Predictions of a model fitted to DFT.

When Ti2CSi6(131) surface (C222, orthorhombic) is calculated with ML-r2SCAN, the r2SCAN Ead(H2O) is -0.9 eV.
We ran ML-r2SCAN+D3 on amorphous As33Se67 (remark: a learned potential made the glass) and found that its formation energy is 0.0 eV/atom.
When Ni3Cu3Hf6Ca8S4(110) surface (I-42m, tetragonal) is calculated with ML-r2SCAN, the γ_surf is 0.9 J m-2.
When SbSI (Pnma) is calculated with ML-r2SCAN and r2SCAN+rVV10, the static dielectric constant is 65.
We ran ML-HSE06+SOC on the junction between In0.4375Ga0.5625Sb and Cd0.6875Mg0.3125S0.75Te0.25 on Zn0.375Cd0.625Se(001) (remark: this method failed a lab check) and found that its valence band lineup (In0.4375Ga0.5625Sb measured from Cd0.6875Mg0.3125S0.75Te0.25) is 1.8 eV.
We ran ML-r2SCAN+D3 on a-AsSbS (atomic ratio As:Sb:S = 14:24:62) (remark: a learned potential made the glass) and found that its formation energy is -0.1 eV/atom.
We ran ML-r2SCAN+rVV10 with HSE06 band edges on the CuAu(101)/olivine-structured BeAl2O4(101) interface and found that its Schottky barrier Φn is 5.0 eV.
When BaAs6Mg6 (Immm, orthorhombic) is calculated with ML-r2SCAN, the shear elastic modulus is 28 GPa.